A fitted model's guesses for real and hypothetical materials:

Q: What does an ML model of a dielectric-dependent hybrid with spin–orbit coupling give for La0.5Y0.5ScO3/CaSnO3 on a (001) SrTiO3 substrate (remark: this method failed a lab check)?
A: The conduction band discontinuity ΔEc (positive if higher in CaSnO3) is -2.1 eV.

Q: What does an ML model of a dielectric-dependent hybrid with spin–orbit coupling give for β-Al1.5In0.25Ga0.25O3/β-AlGaO3 on a (010) β-AlGaO3 substrate (remark: this method failed a lab check)?
A: The conduction band discontinuity ΔEc (positive if higher in β-AlGaO3) is 0.2 eV.

Task: estimate the ML model of a dielectric-dependent hybrid with spin–orbit coupling result for PbSnO3/SrZr0.25Sn0.75O3 on SrHf0.75Ti0.25O3(001) (remark: this method failed a lab check).
Answer: conduction band discontinuity ΔEc (positive if higher in SrZr0.25Sn0.75O3) 1.2 eV

Task: estimate the ML model of a dielectric-dependent hybrid with spin–orbit coupling result for SrZr0.5Sn0.5O3/LaScO3 on a (001) LaInO3 substrate (remark: this method failed a lab check).
Answer: conduction band discontinuity ΔEc (positive if higher in LaScO3) 0.1 eV